Estimates from a network trained on simulations for possibly hypothetical materials (not calculations).

- triclinic C27H20Cl2O3 (P1, No. 1): ML-r2SCAN+rVV10 shifted to the HSE06 gap refractive index at 589 nm 1.88
- monoclinic SrHfGe2O7 (C2, No. 5): ML-r2SCAN shifted to the HSE06 gap birefringence at long wavelengths 0.039
- hexagonal ZnS (10-10) [4H polytype] deposited on KMgF3 (100): ML-r2SCAN+rVV10 interface dipole 0.81 eV
- hexagonal intermetallic BaMg6Ag4 (P-6m2, No. 187): ML-r²SCAN cohesive energy 2.29 eV/atom